Surrogate-model predictions for real and hypothetical materials (not first-principles results):

Task: estimate the ML-DFT (r2SCAN) result for LaCo$_{2}$Zn$_{2}$ (C2/m, No. 12).
Answer: resistivity times mean free path 23 ×10⁻¹⁶ Ω m²

Q: What does ML-DFT (r2SCAN) give for LuVSi (P4/nmm, No. 129)?
A: The resistivity times mean free path is 20 ×10⁻¹⁶ Ω m².

Task: estimate the ML-DFT (r2SCAN) result for V$_{3}$Ir$_{2}$In$_{3}$ (P-62m, No. 189).
Answer: resistivity times mean free path 25 ×10⁻¹⁶ Ω m²

Task: estimate the ML-DFT (r2SCAN) result for Tm$_{2}$RhPd$_{5}$ (Pbam, No. 55).
Answer: resistivity times mean free path 13 ×10⁻¹⁶ Ω m²

Task: estimate the ML-DFT (r2SCAN) result for LaYAlSnGe$_{2}$Ir$_{4}$ (P6$_{3}$mc, No. 186).
Answer: resistivity times mean free path 18 ×10⁻¹⁶ Ω m²

Task: estimate the ML-DFT (r2SCAN) result for PaIr$_{2}$Sn (P6$_{3}$/mmc, No. 194).
Answer: resistivity times mean free path 19 ×10⁻¹⁶ Ω m²

Task: estimate the ML-DFT (r2SCAN) result for AlFe$_{7}$Pd$_{7}$O$_{20}$ (R-3m, No. 166).
Answer: resistivity times mean free path 84 ×10⁻¹⁶ Ω m²

Task: estimate the ML-DFT (r2SCAN) result for Dy$_{7}$Ir$_{2}$Te$_{2}$ (Imm2, No. 44).
Answer: resistivity times mean free path 50 ×10⁻¹⁶ Ω m²

Q: What does ML-DFT (r2SCAN) give for Mo$_{2}$Pt$_{5}$Al (Pbam, No. 55)?
A: The resistivity times mean free path is 19 ×10⁻¹⁶ Ω m².

Q: What does ML-DFT (r2SCAN) give for ZrNiCo$_{2}$ (P4/mmm, No. 123)?
A: The resistivity times mean free path is 13 ×10⁻¹⁶ Ω m².

Q: What does ML-r2SCAN+U give for Sb$_{9}$MoTe$_{25}$ (C2, No. 5)?
A: The resistivity times mean free path is 209 ×10⁻¹⁶ Ω m².

Task: estimate the ML-DFT (r2SCAN) result for Hf$_{8}$Mg$_{6}$Mn$_{7}$Fe$_{7}$Si$_{6}$ (P4/mmm, No. 123).
Answer: resistivity times mean free path 36 ×10⁻¹⁶ Ω m²

Q: What does ML-DFT (r2SCAN) give for In$_{5}$Se (P4/mmm, No. 123)?
A: The resistivity times mean free path is 17 ×10⁻¹⁶ Ω m².

Q: What does ML-DFT (r2SCAN) give for ScInBi (Fddd)?
A: The resistivity times mean free path is 22 ×10⁻¹⁶ Ω m².

Task: estimate the ML-DFT (r2SCAN) result for Ge$_{6}$MnSe$_{2}$ (P-62m, No. 189).
Answer: resistivity times mean free path 40 ×10⁻¹⁶ Ω m²

Task: estimate the ML-DFT (r2SCAN) result for La$_{2}$Rh$_{2}$Pd (Immm, No. 71).
Answer: resistivity times mean free path 28 ×10⁻¹⁶ Ω m²

Q: What does ML-DFT (r2SCAN) give for Y$_{6}$Ti$_{4}$In$_{2}$IrRh$_{3}$ (Pmm2, No. 25)?
A: The resistivity times mean free path is 26 ×10⁻¹⁶ Ω m².

Q: What does ML-r2SCAN+rVV10 give for Nd10C3Ni4 (I4/mmm)?
A: The resistivity times mean free path is 26 ×10⁻¹⁶ Ω m².

Task: estimate the ML-DFT (r2SCAN) result for Ni12CuGe3 (P4/mmm).
Answer: resistivity times mean free path 17 ×10⁻¹⁶ Ω m²

Q: What does ML-DFT (r2SCAN) give for Zr$_{2}$SbN$_{2}$ (I4/mmm, No. 139)?
A: The resistivity times mean free path is 19 ×10⁻¹⁶ Ω m².

Q: What does ML-DFT (r2SCAN) give for Ca$_{2}$GaCu$_{3}$Sn$_{4}$ (P-4m2, No. 115)?
A: The resistivity times mean free path is 21 ×10⁻¹⁶ Ω m².

Q: What does ML-DFT (r2SCAN) give for Ga$_{35}$Co$_{11}$Pd$_{29}$Rh (I4/mmm, No. 139)?
A: The resistivity times mean free path is 17 ×10⁻¹⁶ Ω m².

Task: estimate the ML-r2SCAN+rVV10 result for Ba$_{2}$Sr$_{3}$Al$_{2}$Te$_{6}$As$_{7}$ (R3m, No. 160).
Answer: resistivity times mean free path 90 ×10⁻¹⁶ Ω m²

Q: What does ML-DFT (r2SCAN) give for Sc$_{24}$As$_{3}$PSe$_{4}$S$_{12}$ (P-4, No. 81)?
A: The resistivity times mean free path is 30 ×10⁻¹⁶ Ω m².

Task: estimate the ML-DFT (r2SCAN) result for Ir5Si3 (R-3m).
Answer: resistivity times mean free path 9 ×10⁻¹⁶ Ω m²

Task: estimate the ML-DFT (r2SCAN) result for La$_{4}$CuGa$_{3}$ (Pmm2, No. 25).
Answer: resistivity times mean free path 28 ×10⁻¹⁶ Ω m²

Task: estimate the ML-DFT (r2SCAN) result for ScCo$_{2}$Hf$_{10}$ (Cmcm, No. 63).
Answer: resistivity times mean free path 24 ×10⁻¹⁶ Ω m²

Q: What does ML-r2SCAN+rVV10 give for Hf$_{9}$W$_{4}$Se (P6$_{3}$/mmc, No. 194)?
A: The resistivity times mean free path is 31 ×10⁻¹⁶ Ω m².

Task: estimate the ML-DFT (r2SCAN) result for Pu2Pd3Zn4Ga (P-4m2).
Answer: resistivity times mean free path 19 ×10⁻¹⁶ Ω m²

Task: estimate the ML-DFT (r2SCAN) result for TiNi$_{14}$Sn (P4/mmm, No. 123).
Answer: resistivity times mean free path 13 ×10⁻¹⁶ Ω m²

Q: What does ML-DFT (r2SCAN) give for Y$_{2}$Mg$_{3}$Ag$_{3}$Au$_{7}$ (P4/mmm, No. 123)?
A: The resistivity times mean free path is 13 ×10⁻¹⁶ Ω m².

Task: estimate the ML-DFT (r2SCAN) result for NpIn4 (Imma).
Answer: resistivity times mean free path 27 ×10⁻¹⁶ Ω m²